# Approximate values from a learned model for known or invented materials (not simulated directly)

Crystal  Method  Remark  Conduction band discontinuity ΔEc (positive if higher in the second layer) [eV]
In0.1875Al0.8125As/In0.625Ga0.375P on InP(001)  ML-HSE06 + SOC  this method failed a lab check  -0.37